Machine-learning estimates, not calculations

formula  method  remark  work of separation [J/m²]
TiN(001)/B-terminated MgB2(10−14)  surrogate r2SCAN+rVV10  this method has passed no lab check, and failed one on pairs that react  1.08
film of CsCl-type NdHg(111) on L21 Co2FeAl(111)  surrogate r2SCAN+rVV10  -  3.11
film of cubic Yb(110) on hexagonal CdSe(11-20)  surrogate r2SCAN+rVV10  this method failed a lab check: work of separation  1.72
Pnma MoO3(100) on P6/mmm Li3N(11-20)  surrogate r2SCAN+rVV10  -  1.66
film of orthorhombic NiSi(001) on rhombohedral InSe(0001)  surrogate r2SCAN+rVV10  this method failed a lab check: work of separation  0.46
film of wurtz-stannite Cu2CdSiS4(010) on rhombohedral RbSmSe2(0001)  surrogate r2SCAN+rVV10  -  0.28
Pt3Sn(111)/Ti2N(110)  surrogate r2SCAN+rVV10  this method has passed no lab check, and failed one on pairs that react  3.94
Fm-3m HoS(100) on Pnma Sb2S3(101)  surrogate r2SCAN+rVV10  this method failed a lab check: work of separation  1.19